amorphous SiO2/HfO2 with an oxide layer of 75% Sc and 25% Sr
functional: ML-r2SCAN
remark: a learned potential made the glass; this method failed a lab check; the HfO2 is largely crystalline
threshold voltage shift ΔV$_{th}$: -0.453 V

amorphous SiO$_2$/HfO$_2$ interface modified by an oxide layer of 50 at.% Be and 50 at.% Ta on a cation basis
functional: ML-r2SCAN
remark: a learned potential made the glass; this method failed a lab check; the HfO2 is largely crystalline
threshold voltage shift ΔV$_{th}$: 0.017 V

amorphous SiO$_2$/HfO$_2$ interface modified by an oxide layer of 75 at.% Ba and 25 at.% Hg on a cation basis
functional: ML-r2SCAN
remark: a learned potential made the glass; this method failed a lab check; the HfO2 is largely crystalline
threshold voltage shift ΔV$_{th}$: -1.318 V

amorphous SiO$_2$/HfO$_2$ interface modified by an oxide layer of 75 at.% Ti and 25 at.% Al on a cation basis
functional: ML-r2SCAN
remark: a learned potential made the glass; this method failed a lab check; the HfO2 is largely crystalline
threshold voltage shift ΔV$_{th}$: 0.006 V

amorphous SiO$_2$/HfO$_2$ interface modified by an oxide layer of 75 at.% Nb and 25 at.% In on a cation basis
functional: ML-r2SCAN
remark: a learned potential made the glass; this method failed a lab check; the HfO2 is largely crystalline
threshold voltage shift ΔV$_{th}$: -0.177 V

amorphous SiO$_2$/HfO$_2$ interface modified by an oxide layer of 75 at.% Ho and 25 at.% V on a cation basis
functional: ML-r2SCAN
remark: a learned potential made the glass; this method failed a lab check; the HfO2 is largely crystalline
threshold voltage shift ΔV$_{th}$: -0.262 V

amorphous SiO$_2$/HfO$_2$ gate stack with HfO_x dipole layer
functional: ML-r2SCAN
remark: a learned potential made the glass; this method failed a lab check; the HfO2 is largely crystalline
threshold voltage shift ΔV$_{th}$: -0.171 V

amorphous SiO$_2$/HfO$_2$ interface modified by an oxide layer of 50 at.% Mg and 50 at.% Sr on a cation basis
functional: ML-r2SCAN
remark: a learned potential made the glass; this method failed a lab check; the HfO2 is largely crystalline
threshold voltage shift ΔV$_{th}$: -0.820 V